{"compound": "Cu2NiO3", "space_group": "C2/m", "system": "neutral O vacancy, O-rich", "method": "ML-r2SCAN+U", "formation energy [eV]": 2.62}
{"compound": "BaRh3Sb2", "space_group": "C2/m", "method": "ML-r2SCAN meta-GGA", "G [GPa]": 42.0}
{"compound": "hexagonal Hf (10-10) on a cubic BP (110) substrate", "method": "ML-r2SCAN+rVV10 with HSE06 band edges", "remark": "this method failed a lab check", "n-type barrier height [eV]": 1.00}
{"compound": "NaTa7Nb2C9", "space_group": "P1", "method": "ML-r2SCAN meta-GGA", "G [GPa]": 173}
{"compound": "Pnnm RuSb2(110) on I4/mmm OsAl2(101)", "method": "ML-r2SCAN+rVV10", "remark": "this method failed a lab check", "work of separation [J m-2]": 2.18}
{"compound": "a-Ge3Ag3Te94", "method": "ML-r2SCAN with HSE06's shift", "remark": "a learned potential made the glass; this method failed a lab check", "predicted Tauc gap energy E_T [eV]": 0.39}
{"compound": "1T-TaSe2/ML HfSe2 junction", "method": "ML-r2SCAN+rVV10 with HSE06 band edges", "remark": "this method failed a lab check", "n-type barrier height [eV]": 0.32}
{"compound": "amorphous 97La2O3-3Al2O3 (mol%)", "method": "ML-r2SCAN+rVV10", "remark": "a learned potential made the glass", "formation energy E_f [eV atom⁻¹]": -3.65}